Calculated results with some random noise added

formula, symmetry, case, theory, remark, result
"SiGe, ordered as zinc blende (the real alloy is random)", -, B-on-Si substitution adjacent to interstitial O, approximate HSE06, B_Si(-1) can rearrange into a lower defect, pair binding energy for a Fermi level at the valence band's top 0.32 eV
monoclinic Ga2O3, -, Cl_O-H_i complex, approximate HSE06, -, binding energy of the 0 complex 0 eV
C, Fd-3m, one Al atom in place of a host C atom paired with substitutional Si on the C site at nearest-neighbour distance, approximate HSE06, -, binding energy (positive if they attract) (Fermi level at the conduction band's bottom) -3.65 eV
rock-salt MgO, -, Al substituting for Mg paired with Na at a Mg site, approximate HSE06, -, binding energy associated with Al_Mg(+1) + Na_Mg(-1) → Al_Mg–Na_Mg(0) 0.32 eV
β-Si3N4, -, complex of C at a N site and Mg in place of one Si atom, approximate HSE06, C_N–Mg_Si can rearrange into a lower defect, binding energy of the -3 complex -2.02 eV
HfZrO4, Pc, "vacancy of Hf next to interstitial H, an ordered alloy", approximate HSE06, the host may rearrange around v_Hf–H_i(+2); a lower state of v_Hf–H_i(+2) may be missing; v_Hf(0) can rearrange into a lower defect; the host may rearrange around v_Hf(0); v_Hf can rearrange into a lower defect, fixed-charge binding energy (q = +2) 1.52 eV
zinc-blende ZnS, -, Al at a Zn site paired with a H interstitial, approximate HSE06, -, fixed-charge binding energy for Al_Zn(+1) + H_i(-1) → Al_Zn–H_i(0) 1.01 eV
3C-SiC, F-43m, V_C defect next to Al on the Si sublattice, approximate HSE06, -, energy gain upon Al_Si(-1) + v_C(+2) → Al_Si–v_C(+1) 2.03 eV
2H-MoS2, P63/mmc, P-on-S substitution adjacent to the Cl_S substitutional defect, approximate HSE06, -, fixed-charge binding energy for Cl_S(0) + P_S(-1) → Cl_S–P_S(-1) 0.06 eV
orthorhombic Si2N2O, -, one H atom in an interstitial position immediately neighbouring Al occupying one Si site, approximate HSE06, -, binding energy (positive if they attract) (Al_Si(0) + H_i(+1) → Al_Si–H_i(+1)) 0.45 eV
2H-AlN, -, substitutional Zn on the Al site and a vacant N site side by side, approximate HSE06, -, binding energy (attraction positive) for Zn_Al(-1) + v_N(-1) → Zn_Al–v_N(-2) 0.3 eV
alpha-quartz SiO2, P3221, one S atom in place of a host O atom in the first coordination shell of Ga at a site normally held by Si, approximate HSE06, Ga_Si–S_O(+3) has rearranged away from the named sites; Ga_Si–S_O(+3) may not be converged; S_O(+2) may not be converged; the host may rearrange around S_O(+2), reaction energy gain for Ga_Si(+1) + S_O(+2) → Ga_Si–S_O(+3) 4.95 eV
monoclinic ZrO2, -, nearest-neighbour pair of N at a site normally held by O and a single N atom replacing O, approximate HSE06, -, fixed-charge binding energy for N_O(-1) + N_O(-1) → N_O–N_O(-2) -0.21 eV
wurtzite GaN, -, Cd on Ga's site next to interstitial H, approximate HSE06, -, binding energy (positive if they attract) (between neutral defects) 4.18 eV
monoclinic HfO2, P21/c, In on Hf's site next to Ta on Hf's site, approximate HSE06, -, pair binding energy for a Fermi level at the conduction band's bottom -0.14 eV
bulk hexagonal BN, -, silicon atom occupying a boron site next to silicon substituting for boron, approximate HSE06, -, binding energy (positive if they attract) (Si_B(+1) + Si_B(+1) → Si_B–Si_B(+2)) -0.76 eV
diamond cubic Si, -, H at an interstitial site with one Sn atom in place of a host Si atom as its nearest neighbour, approximate HSE06, -, binding energy with pair and constituents neutral 0.01 eV
wurtzite ZnO, -, Cu atom occupying a Zn site paired with a vacant Zn site, approximate HSE06, -, reaction energy gain for Cu_Zn(0) + v_Zn(+1) → Cu_Zn–v_Zn(+1) 0.85 eV
α-Al2O3, -, O monovacancy paired with the N_O substitutional defect at nearest-neighbour distance, approximate HSE06, -, binding energy at E_F = mid-gap 0.69 eV
cubic InP, F-43m, first-neighbour pair formed by C at a site normally held by P and the Zn_In substitutional defect, approximate HSE06, -, association energy for C_P(-1) + Zn_In(-1) → C_P–Zn_In(-2) -0.39 eV
"crystalline InGaZnO4, with Ga and Zn ordered in rows", -, Li-on-Zn substitution next to the O monovacancy, approximate HSE06, -, reaction energy gain for Li_Zn(-1) + v_O(+2) → Li_Zn–v_O(+1) 0.89 eV
zinc-blende CdTe, -, Na at a Cd site next to a missing Cd atom, approximate HSE06, -, "complex binding energy, Na_Cd(-1) + v_Cd(0) + h⁺ → Na_Cd–v_Cd(0) 0.72 eV"
hexagonal La2O3, P-3m1, extra O atom between lattice sites in the first coordination shell of Ge occupying one La site, approximate HSE06, the host may rearrange around O_i(+2), pair binding energy for a Fermi level at the host's own trapped hole's level -0.03 eV
Ge-I, -, N substituting for Ge paired with substitutional Si on the Ge sublattice, approximate HSE06, -, binding energy for N_Ge(-1) + Si_Ge(0) → N_Ge–Si_Ge(-1) 0.08 eV
HfSiO4, I41/amd, complex of a La atom occupying a Hf site and a N_O substitution, approximate HSE06, -, binding energy (Fermi level at mid-gap) -0.57 eV
rhombohedral LaAlO3, -, interstitial H atom with Si occupying one Al site as its nearest neighbour, approximate HSE06, Si_Al–H_i(+2) is lower with its parts further apart, energy released by the reaction Si_Al(+1) + H_i(+1) → Si_Al–H_i(+2) -0.07 eV
bixbyite Sc2O3, -, N_O substitutional defect and the Sc vacancy side by side, approximate HSE06, -, pair binding energy at total charge -3 0.6 eV
zinc-blende GaAs, -, nearest-neighbor pair of Si replacing a Ga atom and an O atom occupying an As site, approximate HSE06, -, binding energy when E_F lies at the valence band's top 0.16 eV
fluorite CaF2, -, O on F's site next to interstitial F, approximate HSE06, O_F–F_i(+1) has rearranged away from the named sites; the host may rearrange around O_F(+1), pair binding energy (O_F(+1) + F_i(0) → O_F–F_i(+1)) 1.57 eV
litharge-type SnO, -, Ga_Sn-N_O pair, approximate HSE06, -, E_B (neutral) 0.89 eV